ML-r2SCAN with HSE06's shift predicts that amorphous 53.8Nb2O5·46.2ZrO2 (remark: a learned potential made the glass; this method failed a lab check) has an estimated Tauc gap of 4.24 eV.
ML-r2SCAN with HSE06's shift predicts that amorphous Si67Zr15Ga12P6 oxide (remark: a learned potential made the glass; this method failed a lab check) has an estimated Tauc gap of 5.97 eV.